Surrogate-model predictions

formula & method & remark & work of separation [J/m^2] \\
\hline
tetragonal TiSb$_2$(101) on top of trigonal Mg$_3$Sb$_2$(10$\bar{1}$1) & ML-estimated r2SCAN+rVV10 & this method failed a lab check: work of separation & 0.8 \\
tetragonal Ta$_5$Si$_3$(110) on top of body-centered cubic Mo(110) & ML-estimated r2SCAN+rVV10 & - & 5.3 \\
hexagonal Co(0001) on top of cubic Li$_2$Te(110) & ML-estimated r2SCAN+rVV10 & this method failed a lab check: work of separation & 1.1 \\
orthorhombic Pd$_7$Se$_4$(110) on top of orthorhombic TcP$_3$(100) & ML-estimated r2SCAN+rVV10 & this method failed a lab check: work of separation & 2.3 \\